Machine-learning estimates, not calculations

formula; theory; remark; result
BiSe₂(100) on BaF₂(110); ML-predicted r2SCAN+rVV10; -; separation work 0.46 J/m2
BaNb₄O₆(001) on KGa₃(112); ML-predicted r2SCAN+rVV10; this method failed a lab check: work of separation; separation work 1.13 J/m2
KErS₂(0001) on Si(100); ML-predicted r2SCAN+rVV10; -; separation work 0.36 J/m2
MoP(0001) on NdB₆(111); ML-predicted r2SCAN+rVV10; -; separation work 3.57 J/m2
Pb(100) on TiP₂S₆(110); ML-predicted r2SCAN+rVV10; this method failed a lab check: work of separation; separation work 0.39 J/m2
film of Ba(110) on WB(110); ML-predicted r2SCAN+rVV10; this method has passed no lab check, and failed one on pairs that react; ideal work of separation (W_sep) 2 J/m2
BaAg₂(011) on IrGe(011); ML-predicted r2SCAN+rVV10; -; separation work 2.02 J/m2
LaRh₂(100) on Ni₃Se₂(11-20); ML-predicted r2SCAN+rVV10; -; separation work 2.88 J/m2
Fm-3m PtSn2(111) on P63/mmc ZrNi3(0001); ML-predicted r2SCAN+rVV10; -; separation work 2.37 J/m2
MnPd(001) on InP(100); ML-predicted r2SCAN+rVV10; this method failed a lab check: work of separation; separation work 2.44 J/m2
K(110) on NaBr(110); ML-predicted r2SCAN+rVV10; this method failed a lab check: work of separation; separation work 0.3 J/m2
VNi₃(112) on RuAl₂(111); ML-predicted r2SCAN+rVV10; this method failed a lab check: work of separation; separation work 3.69 J/m2
Ta(100) on SnO₂(100); ML-predicted r2SCAN+rVV10; this method failed a lab check: work of separation; separation work 4.1 J/m2
R3c BiAlO3(11-20) on P63/mmc K3Bi(0001); ML-predicted r2SCAN+rVV10; -; separation work 0.91 J/m2
Co₂MnSi(110) on BiO₂(100); ML-predicted r2SCAN+rVV10; this method failed a lab check: work of separation; separation work 0.99 J/m2
Cr₅B₃(112) on BaAgP(0001); ML-predicted r2SCAN+rVV10; this method failed a lab check: work of separation; separation work 1.51 J/m2
Ta₂Si(112) on hexagonal Co(0001); ML-predicted r2SCAN+rVV10; -; separation work 4.56 J/m2
film of Y(0001) on CeO₂(111); ML-predicted r2SCAN+rVV10; this method failed a lab check: a work of adhesion's change between two substrates; ideal work of separation (W_sep) 3.07 J/m2
Ta₂N(0001) on HoTl(110); ML-predicted r2SCAN+rVV10; -; separation work 3.39 J/m2
ZrIr₃(100) on Hf₅Te₄(110); ML-predicted r2SCAN+rVV10; -; separation work 2.78 J/m2
Fm-3m Mg2Sn(111) on F-43m GaAs(111)B; ML-predicted r2SCAN+rVV10; -; separation work 1.37 J/m2
film of Rh(001) on Li₂SiO₃(100); ML-predicted r2SCAN+rVV10; this method failed a lab check: a work of adhesion's change between two substrates; ideal work of separation (W_sep) 0.75 J/m2
P63/mmc Tl(0001) on R-3m HgIn(11-20); ML-predicted r2SCAN+rVV10; -; separation work 0.93 J/m2
Mn₅Ge₃(10-10) on TaAs(001); ML-predicted r2SCAN+rVV10; -; separation work 3.75 J/m2